None of the values below was calculated or measured; each is a machine-learned estimate of what the named method would yield. Some random noise has been added.

Modelling a single Fe interstitial trapped by the Te4V cluster in Si (remark: all defects neutral) with surrogate HSE06, one finds that the incremental interstitial binding energy is about 0.3 eV.
The surrogate HSE06 binding energy for a defect pair in In2O3 with the Sb_O substitutional defect next to an extra B atom between lattice sites (remark: all defects neutral) is about 1.0 eV.
As for an extra Mn atom between lattice sites where amorphous In0.9P0.1O1.6 meets Si(001) (remark: an idealized interface; a learned potential made the glass), the minimum segregation energy (interface minus semiconductor interior, at the most favourable site) with surrogate r2SCAN comes out at about 0.06 eV.
In this work, the binding energy (energy released when two neutral defects form a neutral pair) for substitutional Re on the Si site directly beside one Sc atom in place of a host Ge atom in SiGe at the surrogate HSE06 level is about 2.53 eV.
Result for a single H interstitial adjacent to the C interstitial in zinc-blende CdTe (remark: all defects neutral), surrogate HSE06 level, binding energy: 3.5 eV.
For reference, the surrogate r2SCAN+rVV10 relaxed work of separation (impurity left on the energetically preferred surface) for Ru(0001) on Al2SiO5(001) (andalusite structure) with 13.1 atoms/nm² of Ti between them (remark: this method failed a lab check: a work of adhesion's change between two substrates) is 2.3 J/m².
